Surrogate-model predictions for known or invented materials (not first-principles results)

At the ML-r2SCAN meta-GGA level, CeAsH [P63/mmc] shows a valence-band hole effective mass of 0.94 m₀. According to ML-r2SCAN meta-GGA, IrRh2MgO6 [R3] has a valence-band hole effective mass of 4.0 m₀. According to ML-r²SCAN+rVV10, TiVO7N [P21/m] has a valence-band hole effective mass of 5.5 m₀. According to ML-r2SCAN meta-GGA, C9H16O [P31] has a valence-band hole effective mass of 14.4 m₀.